ML estimates for real and hypothetical materials (not first-principles results)

Ba8Y4Mn3Os9 (I-42m) by ML-r²SCAN => plasma frequency ωp 1.59 eV
SrPd2SbP (P4/nmm) by ML-r²SCAN => plasma frequency ωp 4.23 eV
TaPt2 (Cmcm) by ML-r²SCAN => plasma frequency ωp 4.32 eV
Ti3SnGe3Mo3Rh15 (R3) by ML-r²SCAN => plasma frequency ωp 2.05 eV
Ca5Ag3 (I4/mcm) by ML-r²SCAN => plasma frequency ωp 3.09 eV
Y8MgFe4Ag (R3m) by ML-r²SCAN => plasma frequency ωp 1.67 eV
Cu2Au8Ge3 (C2) by ML-r²SCAN => plasma frequency ωp 4.76 eV
BaAgCuGa2 (I-4m2) by ML-r²SCAN => plasma frequency ωp 4.88 eV
Ni2RuInB (P4/mmm) by ML-r²SCAN => plasma frequency ωp 1.97 eV
BaMgCu10 (Pmmm) by ML-r²SCAN => plasma frequency ωp 5.08 eV
AuRhIrAl (F-43m) by ML-r²SCAN => plasma frequency ωp 5.58 eV
ThIrCuGa (F-43m) by ML-r²SCAN => plasma frequency ωp 4.24 eV